Estimated by a model fitted to DFT

Q: What does surrogate r2SCAN+rVV10 give for Cmce cobalt digermanide (110) covered by I4/mcm diiron boride (211)?
A: The work of separation W_sep is 3.41 J m-2.

Q: What does surrogate r2SCAN+rVV10 give for I4/mmm Gd2BiO2(101) covered by Fm-3m nickel(100)?
A: The work of separation W_sep is 1.99 J m-2.

Task: estimate the surrogate r2SCAN+rVV10 result for Fd-3m HfMo2(100) covered by P6_3/mmc Pt2Si3(10-10).
Answer: work of separation W_sep 4.58 J m-2

Q: What does surrogate r2SCAN+rVV10 give for Pmmn Cu3Al(100) on I4/mcm Fe2B(211)?
A: The work of separation W_sep is 3.38 J m-2.

Task: estimate the surrogate r2SCAN+rVV10 result for Fm-3m diiridium phosphide (111) covered by Fm-3m zirconium dodecaboride (111).
Answer: work of separation W_sep 4.04 J m-2

Task: estimate the surrogate r2SCAN+rVV10 result for I41/amd Mo2N(100) on I41md NbAs(103).
Answer: work of separation W_sep 2.72 J m-2

Q: What does surrogate r2SCAN+rVV10 give for C2/m yttrium disilicate (010) covered by Cmcm tantalum monoboride (111) (remark: this method failed a lab check: work of separation)?
A: The work of separation W_sep is 1.67 J m-2.

Q: What does surrogate r2SCAN+rVV10 give for the palladium(111)/zinc fluoride (100) interface (remark: this method has passed no lab check, and failed one on pairs that react)?
A: The work of separation W_sep is 0.57 J m-2.

Task: estimate the surrogate r2SCAN+rVV10 result for Pnma NiGe(001) on P21/m NbSe3(001).
Answer: work of separation W_sep 0.98 J m-2

Task: estimate the surrogate r2SCAN+rVV10 result for Cmcm YGe(001) covered by I4/mcm dizirconium silicide (101).
Answer: work of separation W_sep 2.43 J m-2

Q: What does surrogate r2SCAN+rVV10 give for C2/m Ni3Sn4(100) covered by Pm-3m FeNi3(100)?
A: The work of separation W_sep is 3.42 J m-2.

Task: estimate the surrogate r2SCAN+rVV10 result for Pm-3m TiRu(100) on Pm-3m CsHgF3(100) (remark: this method failed a lab check: work of separation).
Answer: work of separation W_sep 4.9 J m-2

Q: What does surrogate r2SCAN+rVV10 give for P-3m1 magnesium iodide (0001) covered by P6/mmm ThNi2(10-11) (remark: this method failed a lab check: work of separation)?
A: The work of separation W_sep is 0.33 J m-2.

Q: What does surrogate r2SCAN+rVV10 give for Fm-3m dirhodium phosphide (111) covered by Fm-3m palladium(100)?
A: The work of separation W_sep is 3.05 J m-2.

Task: estimate the surrogate r2SCAN+rVV10 result for F-43m zinc sulfide (110) covered by Pm-3n trichromium silicide (110) (remark: this method failed a lab check: work of separation).
Answer: work of separation W_sep 2.56 J m-2

Task: estimate the surrogate r2SCAN+rVV10 result for C2/m indium germanate (110) covered by Fm-3m barium oxide (100).
Answer: work of separation W_sep 1.19 J m-2

Task: estimate the surrogate r2SCAN+rVV10 result for P-42_1m barium trisulfide (101) covered by R-3m LaCuO2(11-20).
Answer: work of separation W_sep 0.62 J m-2

Q: What does surrogate r2SCAN+rVV10 give for P-62m TaN(10-10) on R-3 Pd20Te7(11-20)?
A: The work of separation W_sep is 3.22 J m-2.

Task: estimate the surrogate r2SCAN+rVV10 result for Pcca BiGaO3(001) covered by Fm-3m yttrium dodecaboride (100) (remark: this method failed a lab check: work of separation).
Answer: work of separation W_sep 1.75 J m-2

Q: What does surrogate r2SCAN+rVV10 give for I-42d copper indium sulfide (103) covered by I4/mmm titanium trialuminide (112) (remark: this method failed a lab check: work of separation)?
A: The work of separation W_sep is 1.72 J m-2.

Q: What does surrogate r2SCAN+rVV10 give for Pmn2_1 Cu3AsS4(010) covered by Cmcm dysprosium chloride (001)?
A: The work of separation W_sep is 0.25 J m-2.

Task: estimate the surrogate r2SCAN+rVV10 result for C2/m Nb2Se(001) on P212121 Ag2SiO3(001) (remark: this method failed a lab check: work of separation).
Answer: work of separation W_sep 1.43 J m-2

Q: What does surrogate r2SCAN+rVV10 give for R-3m Ti8C5(01-12) covered by Fm-3m nickel(111)?
A: The work of separation W_sep is 3.87 J m-2.

Q: What does surrogate r2SCAN+rVV10 give for Pnma molybdenum digermanide (100) covered by Im-3m molybdenum(110)?
A: The work of separation W_sep is 3.95 J m-2.

Task: estimate the surrogate r2SCAN+rVV10 result for the palladium(001)/VSi-terminated trivanadium silicide (001) interface (remark: this method has passed no lab check, and failed one on pairs that react).
Answer: work of separation W_sep 4.64 J m-2

Q: What does surrogate r2SCAN+rVV10 give for Fm-3m nickel oxide (100) covered by Pa-3 palladium diantimonide (100) (remark: this method failed a lab check: work of separation)?
A: The work of separation W_sep is 0.93 J m-2.

Q: What does surrogate r2SCAN+rVV10 give for Fm-3m CeO2(110) on I-42m Cu2ZnGeS4(110)?
A: The work of separation W_sep is 0.76 J m-2.

Q: What does surrogate r2SCAN+rVV10 give for Pm-3m LaZn(110) covered by P6_3/mcm Ta5N6(0001)?
A: The work of separation W_sep is 2.53 J m-2.

Task: estimate the surrogate r2SCAN+rVV10 result for Pm-3n Mo3Ga(100) on P63mc CdS(11-20) (remark: this method failed a lab check: work of separation).
Answer: work of separation W_sep 2.18 J m-2

Task: estimate the surrogate r2SCAN+rVV10 result for I4/mmm Y2BiO2(103) on P63/mmc Os(10-10).
Answer: work of separation W_sep 2.34 J m-2

Task: estimate the surrogate r2SCAN+rVV10 result for Fm-3m thallium hexachloroplatinate (100) covered by Pm-3m LuPd(110) (remark: this method failed a lab check: work of separation).
Answer: work of separation W_sep 1.51 J m-2

Task: estimate the surrogate r2SCAN+rVV10 result for P21 HfZrO4(10-2) [ferroelectric hafnia (210)] on R-3 ZnTiO3(10-14).
Answer: work of separation W_sep 1.41 J m-2